Machine-learning estimates, not calculations

Formula, Theory, Remark, Interfacial work of separation [J/m2]
cubic LaPt₂(110)/rhombohedral LaCuO₃(101̄4), ML-r²SCAN+rVV10, -, 3.94
P63/mcm Sc5Ge3(0001) on Fm-3m Pt(110), ML-r²SCAN+rVV10, -, 5.67
cubic Ti₃AlC(100)/orthorhombic GaO₂H(100), ML-r²SCAN+rVV10, this method failed a lab check: work of separation, 1.44
orthorhombic Ni₂Ge(101)/cubic Ni₃Ge(111), ML-r²SCAN+rVV10, -, 3.38
Pm-3m HfRu(100) on P6/mmm YB2(10-10), ML-r²SCAN+rVV10, -, 6.48
cubic ScAl₃(100)/cubic PdAs₂(110), ML-r²SCAN+rVV10, -, 2.37
TiN(001) on top of lithiophosphate-type Li₃PO₄(110), ML-r²SCAN+rVV10, this method failed a lab check: a work of adhesion's change between two substrates, 0.8
Pm-3m Fe4N(110) on Fm-3m NiSi2(110), ML-r²SCAN+rVV10, -, 3.67
monoclinic Ta₆S(001)/trigonal BaSb₂O₆(101̄1), ML-r²SCAN+rVV10, this method failed a lab check: work of separation, 4.09
hexagonal LiO(112̄0)/cubic AlP(110), ML-r²SCAN+rVV10, -, 1.49
I41md NbAs(101) on Fd-3m LaMg2(110), ML-r²SCAN+rVV10, -, 2.62
cubic YPt₂(110)/hexagonal TiB₂(0001), ML-r²SCAN+rVV10, -, 4.98
tetragonal MnPt(110)/trigonal PtSe₂(0001), ML-r²SCAN+rVV10, -, 1.43
cubic NdTe(100)/orthorhombic Cu₂SnTe₃(010), ML-r²SCAN+rVV10, -, 0.8
hexagonal C(0001)/TiSi₂(010) [Fddd], ML-r²SCAN+rVV10, -, 0.24
hexagonal ZrTe(101̄1)/tetragonal AgInS₂(101), ML-r²SCAN+rVV10, this method failed a lab check: work of separation, 2.03